Approximate values from a learned model for real and hypothetical materials

Task: estimate the ML-r2SCAN result for Ba$_{2}$Ge$_{6}$SbP (space group R-3m).
Answer: single-crystal elastic constant C11 98 GPa